Formula; Symmetry; Case; Theory; Remark; Result
As₃Ga₃P₂SiZn(001) surface; P-1, triclinic; -; ML-DFT-r2SCAN; -; surface formation energy 0.83 J/m2
Ca₆LuO₁₃RhSi₂; P-1, triclinic; N_O defect; ML-DFT-HSE06; further charges may be stable; transition level ε(0/-) measured from the VBM 1.34 eV
Ag2CuSiS4; I-42m; (103) surface; ML-DFT-r2SCAN; -; surface formation energy 0.43 J/m2
Sc₃In/AlN (0001) interface; -; -; ML-DFT-r2SCAN; -; interface energy per unit area 0.50 J/m2
GdB₆/c-BN (001) interface; -; -; ML-r2SCAN with HSE06 band edges; "this method failed a lab check; 4f levels left out"; n-type Schottky barrier 2.78 eV
AgBiF₁₂K₇Tl; P4mm, tetragonal; -; ML-DFT-r2SCAN; -; electron effective mass 1.22 m₀
TiBi2SbAuO8; Cc; -; ML-DFT-HSE06; -; ε_inf 5.43
As₄BeKSbSi₉; P2₁/m, monoclinic; -; ML-DFT-r2SCAN; -; κ_L (avg., isotopically pure, 300 K, r2SCAN-BTE) 6.9 W m-1 K-1
C₃₀H₂₄CoN₄O₁₄; P-1, triclinic; -; ML-r2SCAN+rVV10; -; estimated band gap 1.35 eV
InₓGa₁₋ₓSb (x = 0.4375)/AlSb heterostructure, coherently strained to (001)-oriented InAs; -; -; ML-HSE06 with spin–orbit coupling; this method failed a lab check; ΔE_c (AlSb relative to In₀.₄₃₇₅Ga₀.₅₆₂₅Sb) 0.50 eV
Al₆As₁₂MgSr₆Zn₂; P4mm, tetragonal; -; ML-DFT-HSE06; -; estimated band gap 1.01 eV
Ni2Pt3B; P4332; (210) surface; ML-DFT-r2SCAN; -; surface formation energy 1.89 J/m2
Cu2AuF6; C2/c; -; ML-DFT-HSE06; -; estimated band gap 2.76 eV
Mn₅Mo₂O₁₀(10-10) surface; P6₃/mmc, hexagonal; -; ML-DFT-r2SCAN; -; surface formation energy 0.98 J/m2
InS (101) with a KCl (100) overlayer, lattice match 2; -; -; ML-r2SCAN+rVV10 with HSE06 band edges; -; ΔE_v (KCl relative to InS) -2.74 eV
Y6RhS4; Cmcm; (112) surface; ML-r2SCAN+rVV10; -; electron work function 2.94 eV